AuRh<sub>3</sub>Ru<sub>3</sub>Ga<sub>3</sub>V<sub>3</sub> (P-1) by ML-r²SCAN (remark: without LO-TO splitting) => top optical phonon 277 cm⁻¹
Rh<sub>6</sub>SrP<sub>4</sub> (P-6m2) by ML-r²SCAN (remark: without LO-TO splitting) => top optical phonon 369 cm⁻¹
Sc2Ga4Fe3Cl24 (P21) by ML-r2SCAN+U+rVV10 (remark: without LO-TO splitting) => top optical phonon 431 cm⁻¹
SnGa<sub>2</sub>ZnO<sub>6</sub> (R3) by ML-r2SCAN+U (remark: without LO-TO splitting) => top optical phonon 683 cm⁻¹
Ge₂Ru₂Tb (#139) by ML-r²SCAN (remark: without LO-TO splitting) => top optical phonon 291 cm⁻¹
AgAl2AsS2 (I-4m2) by ML-HSEsol (remark: without LO-TO splitting) => top optical phonon 468 cm⁻¹
FeLiSr<sub>2</sub>O<sub>3</sub>S (P-1) by ML-r²SCAN (remark: without LO-TO splitting) => top optical phonon 685 cm⁻¹
CaAg2Te2 (P-3m1) by ML-r²SCAN (remark: without LO-TO splitting) => top optical phonon 169 cm⁻¹
Sc12Sn5As6P3Pd3 (Pm) by ML-r²SCAN (remark: without LO-TO splitting) => top optical phonon 320 cm⁻¹
lanthanum ferrite (LaFeO<sub>3</sub>) (Pnma) by ML-r2SCAN+U (remark: without LO-TO splitting) => top optical phonon 663 cm⁻¹
K2BeSe2 (Ibam) by ML-r2SCAN+rVV10 (remark: without LO-TO splitting) => top optical phonon 515 cm⁻¹
AgYCaSeS<sub>2</sub> (Cmcm) by ML-r²SCAN (remark: without LO-TO splitting) => top optical phonon 275 cm⁻¹
YSbO<sub>4</sub> (P2<sub>1</sub>/c) by ML-HSE06 (remark: without LO-TO splitting) => top optical phonon 789 cm⁻¹
Co<sub>3</sub>CdF<sub>8</sub> (C222) by ML-r2SCAN+U (remark: without LO-TO splitting) => top optical phonon 485 cm⁻¹
calcium metaborate (CaB<sub>2</sub>O<sub>4</sub>) (C2/c) by ML-r2SCANh (remark: without LO-TO splitting) => top optical phonon 1341 cm⁻¹
NbLi<sub>3</sub>F<sub>8</sub> (C2/c) by ML-r²SCAN (remark: without LO-TO splitting) => top optical phonon 671 cm⁻¹
Sr5MgZn2GaPd (P4/mmm) by ML-r²SCAN (remark: without LO-TO splitting) => top optical phonon 181 cm⁻¹
Ca<sub>3</sub>K<sub>2</sub>Te<sub>2</sub>Cl<sub>2</sub>O<sub>5</sub> (Pnma) by ML-r2SCAN+rVV10 (remark: without LO-TO splitting) => top optical phonon 758 cm⁻¹
Ti<sub>2</sub>In<sub>5</sub>O<sub>12</sub> (C2/m) by ML-r²SCAN (remark: without LO-TO splitting) => top optical phonon 715 cm⁻¹
(CH<sub>4</sub>)<sub>2</sub>S<sub>2</sub>O<sub>8</sub> (P2<sub>1</sub>/c) by ML-r2SCAN+rVV10 (remark: without LO-TO splitting) => top optical phonon 3445 cm⁻¹
Pt<sub>3</sub>SnZn<sub>2</sub>O<sub>6</sub> (P-42<sub>1</sub>m) by ML-r2SCAN+U (remark: without LO-TO splitting) => top optical phonon 685 cm⁻¹
BeCu<sub>2</sub>SiS<sub>3</sub>Se (P-1) by ML-r2SCAN+rVV10 (remark: without LO-TO splitting) => top optical phonon 583 cm⁻¹
CuCaSbTe<sub>3</sub> (P2<sub>1</sub>/m) by ML-r²SCAN (remark: without LO-TO splitting) => top optical phonon 182 cm⁻¹
NiCo5O8 (P2/m) by ML-r²SCAN (remark: without LO-TO splitting) => top optical phonon 671 cm⁻¹
Ti<sub>2</sub>PbSrO<sub>6</sub> (R3m) by ML-r2SCANh (remark: without LO-TO splitting) => top optical phonon 808 cm⁻¹
GdMgSn (I4/mmm) by ML-r²SCAN (remark: without LO-TO splitting) => top optical phonon 243 cm⁻¹
LiCa4Ga3N6 (Im-3m) by ML-r²SCAN (remark: without LO-TO splitting) => top optical phonon 708 cm⁻¹
Sr<sub>3</sub>B<sub>4</sub>O<sub>9</sub> (P-1) by ML-r²SCAN (remark: without LO-TO splitting) => top optical phonon 1482 cm⁻¹
Pb<sub>3</sub>Ba<sub>2</sub>Rb<sub>3</sub>I<sub>3</sub>O<sub>20</sub> (P-3m1) by ML-HSE06 (remark: without LO-TO splitting) => top optical phonon 785 cm⁻¹
C19H12BrN (P-1) by ML-r2SCAN+rVV10 (remark: without LO-TO splitting) => top optical phonon 3163 cm⁻¹
Mg9Te2SeO6 (P-1) by ML-r²SCAN (remark: without LO-TO splitting) => top optical phonon 590 cm⁻¹
Mo2Ge5 (P4/mbm) by ML-r²SCAN (remark: without LO-TO splitting) => top optical phonon 285 cm⁻¹